Q: What does ML-DFT (r2SCAN) give for Sr5V6O18(111) surface in Pc?
A: The specific surface energy is 0.92 J/m^2.

Q: What does ML-DFT (r2SCAN) give for Si15NiMo8Rh2S5 in Fmmm?
A: The electrical resistivity at 300 K is 60 μΩ·cm.

Q: What does ML-DFT (r2SCAN) give for Ni2Rh9Pt in P4/mmm?
A: The estimated E_gap is 0.00 eV.

Task: estimate the ML-r2SCAN+rVV10 result for amorphous Y75Co25 oxynitride with 44% N (remark: a learned potential made the glass).
Answer: mass density (ρ) 5.20 g cm⁻³

Task: estimate the ML-r2SCAN+rVV10 with HSE06 band edges result for Si_Ga in Cu3Ga3Te4Se2 in C2 (remark: further charges may be stable).
Answer: ε(+/0) − Ev 1.22 eV

Q: What does ML-GW (G₀W₀@HSE06) give for Rh4ZrSi4 in I-42m?
A: The estimated E_gap is 0.19 eV.

Q: What does ML-DFT (r2SCAN) give for Pd6BBi2 in Fm-3m?
A: The estimated E_gap is 0.00 eV.

Task: estimate the ML-r2SCAN with HSE06's shift result for amorphous Se-Ga-Ag (20 at.% Ga and 8 at.% Ag, balance Se) (remark: a learned potential made the glass; this method failed a lab check).
Answer: estimated optical band gap Eg from the Tauc plot 1.09 eV

Task: estimate the ML-DFT (r2SCAN) result for neutral Va_O in MnAlPa2O8 in C2/m (O-rich).
Answer: formation energy E_f 3.36 eV

Q: What does ML-r2SCAN+rVV10 give for AlSCl (2L) (remark: this method failed a lab check)?
A: The reversible work of separation per unit interface area is 0.186 J/m^2.

Q: What does ML-hybrid DFT (HSE06) give for K3TeF(211) surface in Pm-3m (from the bulk band edges)?
A: The VBM depth below vacuum is 3.48 eV.

Task: estimate the ML-hybrid DFT (HSE06) result for Cr_Cu in Cu3Rb2AsSe6 in C2 (remark: further charges may be stable).
Answer: ε(+/0) − Ev 0.67 eV

Q: What does ML-r2SCAN+rVV10 give for monolayer ZrS2 on 1T-TaS2?
A: The Wad (unrelaxed) is 0.25 J/m^2.

Task: estimate the ML-DFT (r2SCAN) result for SiAg4GeB4 in P-6m2.
Answer: shear modulus 48.1 GPa

Task: estimate the ML-DFT (r2SCAN) result for Tb2Cu(SO4)2(TeO3)2 in P-1 (remark: without LO-TO splitting).
Answer: highest phonon wavenumber at q = 0 (without LO–TO splitting) 1189 cm-1

Q: What does ML-DFT (r2SCAN) give for EuNiB3O7(010) surface in Cmme?
A: The specific surface energy is 1.06 J/m^2.

Q: What does ML-r2SCAN+rVV10 give for Rb6Si5Sn2Pb3 in P-3m1?
A: The incompressibility is 20.5 GPa.

Q: What does ML-r2SCAN+rVV10 give for the Zn_Be + Be_Zn antisite pair in Zn2Be3Te5 in P21 (charge: 0)?
A: The E_f (close antisite pair) is 0.00 eV.

Q: What does ML-r2SCAN+rVV10 give for As and Sn on each other's sites in SnAs3Te4 in R3m (charge: 0)?
A: The E_f (close antisite pair) is -0.08 eV.

Q: What does ML-DFT (r2SCAN) give for Ta3Lu/amorphous Al2O3 (remark: a learned potential made the glass)?
A: The W_sep (unrelaxed) is 3.41 J/m^2.

Q: What does ML-DFT (r2SCAN) give for neutral Va_Pd in BaPdF4 in I4/mcm (Pd-rich)?
A: The formation energy E_f is 2.52 eV.

Q: What does ML-DFT (r2SCAN) give for NaFe2OsO6(001) surface in P21/c (from the bulk band edges)?
A: The VBM depth below vacuum is 4.06 eV.

Q: What does ML-DFT (r2SCAN) give for the Hf_Sn + Sn_Hf antisite pair in Hf5SnGe in P4/mmm (charge: 0)?
A: The E_f (close antisite pair) is 1.66 eV.

Q: What does ML-r2SCAN+rVV10 with HSE06 band edges give for a NdHg (111)/GdVO4 (110) Schottky contact (remark: this method failed a lab check; 4f levels left out)?
A: The Schottky barrier Φn is 0.39 eV.